{"compound": "monolayer ZrSe2 on Tl(0001)", "method": "ML-r2SCAN+rVV10 with HSE06 band edges", "remark": "this method failed a lab check", "electron barrier [eV]": 0.21}
{"compound": "monolayer WSi2N4 on Cu(110)", "method": "ML-r2SCAN+rVV10 with HSE06 band edges", "remark": "this method failed a lab check", "electron barrier [eV]": 0.46}
{"compound": "1L MoTe2 on a Nb2CS2 electrode", "method": "ML-r2SCAN+rVV10 with HSE06 band edges", "remark": "this method failed a lab check", "electron barrier [eV]": 1.39}
{"compound": "monolayer GaTe on TiS2", "method": "ML-r2SCAN+rVV10 with HSE06 band edges", "remark": "this method failed a lab check", "electron barrier [eV]": 1.81}
{"compound": "1L SnSe2 on a RuO2(110) electrode", "method": "ML-r2SCAN+rVV10 with HSE06 band edges", "remark": "this method failed a lab check", "electron barrier [eV]": 0.43}
{"compound": "1L HfS2 on a PdBi2 electrode", "method": "ML-r2SCAN+rVV10 with HSE06 band edges", "remark": "this method failed a lab check", "electron barrier [eV]": 0.24}
{"compound": "1L PtS2 on a NbSe2 electrode", "method": "ML-r2SCAN+rVV10 with HSE06 band edges", "remark": "this method failed a lab check", "electron barrier [eV]": 1.40}
{"compound": "1L h-BN on a Co(0001) electrode", "method": "ML-r2SCAN+rVV10 with HSE06 band edges", "remark": "this method failed a lab check", "electron barrier [eV]": 2.12}
{"compound": "1L MoS2 on a CoSi2(110) electrode", "method": "ML-r2SCAN+rVV10 with HSE06 band edges", "remark": "this method failed a lab check", "electron barrier [eV]": 0.58}
{"compound": "1L BiOCl on a Sb(0001) electrode", "method": "ML-r2SCAN+rVV10 with HSE06 band edges", "remark": "this method failed a lab check", "electron barrier [eV]": -0.04}
{"compound": "1L BiOI on an Y(110) electrode", "method": "ML-r2SCAN+rVV10 with HSE06 band edges", "remark": "this method failed a lab check", "electron barrier [eV]": -0.74}
{"compound": "monolayer MoTe2 on VSe2", "method": "ML-r2SCAN+rVV10 with HSE06 band edges", "remark": "this method failed a lab check", "electron barrier [eV]": 1.18}
{"compound": "1L h-BN on a Hf(10-10) electrode", "method": "ML-r2SCAN+rVV10 with HSE06 band edges", "remark": "this method failed a lab check", "electron barrier [eV]": 1.85}
{"compound": "1L BiOI on a TiC(100) electrode", "method": "ML-r2SCAN+rVV10 with HSE06 band edges", "remark": "this method failed a lab check", "electron barrier [eV]": -0.18}
{"compound": "1L SnSe2 on a Sn(101) electrode", "method": "ML-r2SCAN+rVV10 with HSE06 band edges", "remark": "this method failed a lab check", "electron barrier [eV]": 0.05}
{"compound": "monolayer ZrSe2 on ZrTe2", "method": "ML-r2SCAN+rVV10 with HSE06 band edges", "remark": "this method failed a lab check", "electron barrier [eV]": 0.26}
{"compound": "1L SnS on a TiC(100) electrode", "method": "ML-r2SCAN+rVV10 with HSE06 band edges", "remark": "this method failed a lab check", "electron barrier [eV]": 1.35}
{"compound": "1L SnS on an In(101) electrode", "method": "ML-r2SCAN+rVV10 with HSE06 band edges", "remark": "this method failed a lab check", "electron barrier [eV]": 0.76}
{"compound": "1L WSi2N4 on a TaC(100) electrode", "method": "ML-r2SCAN+rVV10 with HSE06 band edges", "remark": "this method failed a lab check", "electron barrier [eV]": 0.39}
{"compound": "1L ZrNCl on an Ag(100) electrode", "method": "ML-r2SCAN+rVV10 with HSE06 band edges", "remark": "this method failed a lab check", "electron barrier [eV]": 0.11}
{"compound": "1L SnSe2 on a NiSi2(110) electrode", "method": "ML-r2SCAN+rVV10 with HSE06 band edges", "remark": "this method failed a lab check", "electron barrier [eV]": 0.12}
{"compound": "1L HfSe2 on an Ir(111) electrode", "method": "ML-r2SCAN+rVV10 with HSE06 band edges", "remark": "this method failed a lab check", "electron barrier [eV]": 0.43}
{"compound": "1L ZrSe2 on a Zn(0001) electrode", "method": "ML-r2SCAN+rVV10 with HSE06 band edges", "remark": "this method failed a lab check", "electron barrier [eV]": 0.25}
{"compound": "1L SnSe2 on a RhTe2 electrode", "method": "ML-r2SCAN+rVV10 with HSE06 band edges", "remark": "this method failed a lab check", "electron barrier [eV]": 0.17}
{"compound": "1L GeS on a Fe(110) electrode", "method": "ML-r2SCAN+rVV10 with HSE06 band edges", "remark": "this method failed a lab check", "electron barrier [eV]": 1.09}
{"compound": "monolayer MoSi2N4 on HfN(100)", "method": "ML-r2SCAN+rVV10 with HSE06 band edges", "remark": "this method failed a lab check", "electron barrier [eV]": -0.15}
{"compound": "1L MoS2 on a Rh(111) electrode", "method": "ML-r2SCAN+rVV10 with HSE06 band edges", "remark": "this method failed a lab check", "electron barrier [eV]": 0.86}
{"compound": "1L SnO on a NiSi2(110) electrode", "method": "ML-r2SCAN+rVV10 with HSE06 band edges", "remark": "this method failed a lab check", "electron barrier [eV]": 1.51}
{"compound": "1L WS2 on a NbS2 electrode", "method": "ML-r2SCAN+rVV10 with HSE06 band edges", "remark": "this method failed a lab check", "electron barrier [eV]": 1.98}
{"compound": "1L ZrS3 on a Pd(110) electrode", "method": "ML-r2SCAN+rVV10 with HSE06 band edges", "remark": "this method failed a lab check", "electron barrier [eV]": 0.47}
{"compound": "1L ZrSe3 on a Bi(01-12) electrode", "method": "ML-r2SCAN+rVV10 with HSE06 band edges", "remark": "this method failed a lab check", "electron barrier [eV]": 0.43}
{"compound": "monolayer antimonene on Pt3Sn(111)", "method": "ML-r2SCAN+rVV10 with HSE06 band edges", "remark": "this method failed a lab check", "electron barrier [eV]": 0.82}